Surrogate-model predictions

Calculations on a complex of Ti at a Zn site and Ti in place of one Zn atom in zinc-blende ZnS with estimated HSE06 yield a binding energy of the +3 complex of -0.71 eV.

Calculations on interstitially diffusing Hf [+4] in AlN (wurtzite) with ML-estimated r2SCAN yield a hopping barrier for long-range diffusion of 2 eV.

Calculations on Nb on the Al site beside Hf replacing an Al atom in α-Al2O3 with ML-predicted HSE06 (remark: shallow levels aren't counted) yield a E_C − ε(+2/+1) of 3.97 eV.

With ML-predicted HSE06, we obtain for C on O's site next to Na on La's site in rhombohedral LaAlO3 a binding energy (positive if they attract) (Fermi level at the conduction band's bottom) of -0.81 eV.